Estimates from a network trained on simulations.

[an ML model of the study of adsorption in HSE06 (starting from r²SCAN's structures)] PrScGe(301) slab (No. 139): DFT-HSE06 adsorption energy of atomic hydrogen = -1.17 eV
[ML-r²SCAN+rVV10] zircon-type TaBO4(110)/monoclinic Bi2Se3O10(110) junction, lattice match 2 (remark: this method failed a lab check): work of separation W_sep = 0.72 J/m2
[ML-DFT-r2SCAN] CoCdSi (No. 129): heat of formation = -0.14 eV per atom
[ML-DFT-HSE06] Bi12HfO20 (No. 197): static k value = 47.8
[ML-DFT-HSE06] Pa2O3(OH)4·5H2O (No. 5): high-frequency dielectric constant ε∞ = 2.76
[ML-r²SCAN+rVV10] SrCaNI (R3m): κL (avg., isotopically pure, 300 K, r2SCAN-BTE) = 3.9 W m-1 K-1
[ML-DFT-r2SCAN] Ca2WPd (No. 225): heat of formation = 0.03 eV per atom
[ML-DFT-r2SCAN] ordered Ga0.5Al1.5O3(0001) slab (No. 162): ionization potential (IP) = 7.00 eV
[ML-DFT-r2SCAN] Tl2HfS2 (No. 166): intraband plasma frequency = 4.01 eV
[ML-r²SCAN+rVV10] Bi2Mg10Te7 (No. 36): heat of formation = -0.81 eV per atom
[ML-r²SCAN+rVV10] HfVTe4 (No. 12): predicted band gap = 0.00 eV
[ML-HSE06 with spin–orbit coupling] Ga0.75Al0.25N–In0.25Al0.6875Ga0.0625N heterointerface, strained to GaN (0001) (remark: this method failed a lab check): Ev(Al0.25Ga0.75N) - Ev(In0.25Al0.6875Ga0.0625N) = -0.03 eV
[ML-r²SCAN+rVV10 with HSE06 band edges] monolayer HfSe2 on Ir(111) (remark: this method failed a lab check): electron injection barrier = 0.43 eV
[ML-DFT-r2SCAN] ScTiNi3Pt3Pb2 (No. 26): K0 = 142 GPa
[ML-r²SCAN+rVV10 with HSE06 band edges] Cd4Ga4Sb4Te3S (P21/m), Ga vacancy, in the growth that favours it most (remark: further charges may be stable): formation energy (EF = Eg/2) = 1.56 eV
[ML-DFT-r2SCAN] SrIn(PO4)2 (No. 164): heat of formation = -2.41 eV per atom
[ML-DFT-r2SCAN] Ta4Ir5Al(10-10) slab (No. 193): electron work function = 4.73 eV
[ML-r²SCAN+rVV10] YCd2PSe2 (P-3m1), neutral Se vacancy, Se-rich: formation energy E_f = 3.29 eV
[ML-DD-RSH-CAM] Zn5TeS4 (I-4m2), Te on Zn's site (remark: further charges may be stable): acceptor level (−1/0) above Ev = 1.78 eV
[an ML model of a dielectric-dependent hybrid with spin–orbit coupling] SrZrO3–Pb0.5Ba0.5TiO3 heterointerface, strained to BaSnO3 (001) (remark: this method failed a lab check): Ec(Ba0.5Pb0.5TiO3) - Ec(SrZrO3) = -2.05 eV
[ML-HSE06 with spin–orbit coupling] In0.1875Ga0.8125As/Si0.8125Ge0.1875 on In0.25Ga0.75As(001) (remark: this method failed a lab check): Ec(Si0.8125Ge0.1875) - Ec(In0.1875Ga0.8125As) = -0.29 eV
[ML-DFT-HSE06] Sr7BH20C7N (No. 2): predicted band gap = 2.99 eV
[ML-r²SCAN+rVV10] amorphous Al54Fe46 oxide (remark: a learned potential made the glass): formation energy per atom = -2.74 eV per atom
[ML-HSE06 with spin–orbit coupling] In0.125Ga0.875As0.125Sb0.875/AlSb on InP(001) (remark: this method failed a lab check): Ec(AlSb) - Ec(In0.125Ga0.875As0.125Sb0.875) = 0.12 eV
[ML-r²SCAN+rVV10] Bi2Ga2O5 (P-3m1): K0 = 78 GPa
[ML-r²SCAN+rVV10] amorphous In0.57Ga0.24Hf0.1Zn0.09O1.5 (remark: a learned potential made the glass): volumetric mass density = 6.75 g/cc
[ML-r²SCAN with HSE06 band edges] HfNi2Ga/AlAs(001) (remark: this method failed a lab check): electron injection barrier = 0.78 eV
[ML-DFT-r2SCAN] SrRhSi (No. 198): K0 = 79 GPa
[ML-DFT-r2SCAN] BaAlSn2 (No. 63): intraband plasma frequency = 4.49 eV
[ML-DFT-HSE06] Ba3U2N6 (No. 139): predicted band gap = 1.54 eV
[ML-DFT-r2SCAN] CsWPO (P4/nmm), (001) surface: surface energy σ = 0.19 J/m2
[ML-DFT-HSE06] Sr6Ca2P2Te5 (No. 166): predicted band gap = 2.06 eV